The following values are all machine-learning estimates of the named functional's results, rather than calculations or measurements. Some random noise has been added.

At the ML-predicted r2SCAN+rVV10 level, the relaxed separation work for the interface between Pd(111) and SrSnO3(001) (orthorhombic perovskite structure) containing a sheet density of 8.7e14 F atoms per cm² (remark: this method failed a lab check: a work of adhesion's change between two substrates) is about 2.32 J/m².
System: Ag(111) bonded to Ca-ended CaTiO3(010) (orthorhombic perovskite structure) with S impurities at 6.9e14 cm⁻² in between (remark: not checked against measurements); functional: ML-predicted r2SCAN; relaxed separation energy per unit area: 0.5 J/m2.
Evaluating the relaxed separation work for Au(111)/α-MoB-type WB(112) with H at 11.3 atoms per nm² between film and substrate (remark: not checked against measurements) with ML-predicted r2SCAN gives about 0.8 J/m2.
Note on the Zn(0001)-on-Al-ended Ti2AlC(0001) (211 MAX structure) interface carrying H at a dose of 5.3e14 cm^-2 (remark: not checked against measurements): relaxed adhesion energy (work per area to split the interface, minimized over which surface keeps the impurity) with ML-predicted r2SCAN is about 1.4 J/m².
For NiAl(110) deposited over B at 12.9 atoms per nm² on N-ended ε-TaN-type TaN(11-21) (remark: this method has passed no lab check, and failed one on pairs that react), the film-substrate work of separation (including relaxation, with the impurity remaining on the surface where it is more stable) expected from ML-predicted r2SCAN+rVV10 is 3.5 J/m2.
According to ML-predicted r2SCAN+rVV10, the relaxed adhesion energy (work per area to split the interface, minimized over which surface keeps the impurity) for Ag(111) on MoB(112) (α-MoB structure) with C at a dose of 1.0e15 cm^-2 trapped beneath the film (remark: this method has passed no lab check, and failed one on pairs that react) equals 1.2 J/m2.
Based on ML-predicted r2SCAN+rVV10, the work of separation (relaxed separated slabs minus the joined interface, per unit area, with the impurity on its preferred side) for Mg(0001) deposited over 10.2 atoms of Zr per square nanometre on FeB-type TiB(210) (remark: this method has passed no lab check, and failed one on pairs that react) is estimated at about 1.94 J/m2.
The relaxed work of adhesion that ML-predicted r2SCAN assigns to the Pd(001)/Sr-ended SrSnO3(010) (orthorhombic perovskite structure) stack with a sheet density of 1.2e15 F atoms per cm² between the layers (remark: not checked against measurements) is about 1.3 J/m².
Based on ML-predicted r2SCAN, the impurity-modified work of separation for TiB(101) (FeB structure) covered first with H at a dose of 5.8e14 cm^-2 and then with NiAl(110) (remark: not checked against measurements) is estimated at 1.56 J/m2.
The ML-predicted r2SCAN+rVV10 number for the interfacial work of separation of orthorhombic perovskite-type LaScO3(010) covered first with 12.2 N atoms per square nanometre and then with Mo(110) (remark: this method failed a lab check: a work of adhesion's change between two substrates) is about 1.0 J/m2.
Property: relaxed interfacial work of separation; system: the interface between Cu(001) and TiSi-ended Mn5Si3-type Ti5Si3(10-11) containing a sheet density of 2.5e14 O atoms per cm² (remark: this method has passed no lab check, and failed one on pairs that react); ML-predicted r2SCAN+rVV10 value: about 2.5 J/m2.
Q: What is the ML-predicted r2SCAN relaxed work of separation (impurity left on the energetically preferred surface) for rhombohedral perovskite-type LaAlO3(11-20) coated with TiN(001), with 6.2 atoms/nm² of F at the boundary (remark: not checked against measurements)? A: 1.4 J/m².
Result for Mo-ended A15-type Mo3Si(110) covered first with 10.9 P atoms per square nanometre and then with TiN(001) (remark: this method has passed no lab check, and failed one on pairs that react), ML-predicted r2SCAN+rVV10 level, relaxed separation energy per unit area: 0.83 J/m2.
Our ML-predicted r2SCAN+rVV10 estimate of the work of separation for the Ru(0001)/γ-LiAlO2-type LiAlO2(100) interface with 2.1 atoms of Cl per square nanometre (remark: this method failed a lab check: a work of adhesion's change between two substrates) is 0.4 J/m².
As for the Sb(0001)/RuB2(110) (ruthenium diboride structure) interface with a sheet density of 3.8e14 F atoms per cm² (remark: not checked against measurements), the relaxed work of separation (impurity left on the energetically preferred surface) with ML-predicted r2SCAN comes out at 0.33 J/m².
